ML-HSE06 with spin–orbit coupling predicts that the Zn0.6875Mg0.3125S0.125Te0.875/In0.375Al0.625As0.5Sb0.5 heterojunction grown on In0.1875Ga0.8125Sb(110) (remark: this method failed a lab check) has an electron barrier from the first layer into the second of -0.40 eV.

ML-r2SCAN+rVV10 with HSE06 band edges predicts that the interface between Na (110) and NaCl (001) has an electron barrier of 1.28 eV.